Estimates, from a fitted model

# ML-estimated Debye temperature [kelvins]; ML-estimated Young's modulus E [GPa]
CeZrSn | 223 90
Y2In8Ru [P4/mmm] | 231 90
GeSbS | 211 42
ZrGeRu2 [Fm-3m] | 434 280
NbTaNd | 167 72
Rb2Ca2CoH9 | 324 42
Ta0.36Nb0.64 | 257 120
HCl0.98Br0.02 [Fmmm] | 171 8
Sn2Nb5V | 286 160
V4Nb2Se | 380 200
Co0.8Ir0.2 | 390 250
Bi6In10P3 | 146 44
Al6B4In2V3 | 520 210
SrSe4Si12 | 346 77
Sr2CoSe0.7W0.3O6 | 401 130
YCo4P12 [Im-3] | 628 270